Surrogate-model predictions

| Crystal | Theory | Remark | Separation work [J/m²] |
|---|---|---|---|
| Fm-3m Pt(110) on Fd-3m YRh2(100) | estimated r2SCAN+rVV10 | - | 5.01 |
| Cmcm TaB(111) on Pc Ag2ZnSiO4(010) | estimated r2SCAN+rVV10 | this method failed a lab check: work of separation | 2.75 |